| crystal | symmetry | functional | unscreened plasma energy of free electrons [eV] |
|---|---|---|---|
| LaInGe | P3m1 | ML-DFT-r2SCAN | 1.88 |
| Sc2CoPt9 | P4/mmm | ML-DFT-r2SCAN | 4.34 |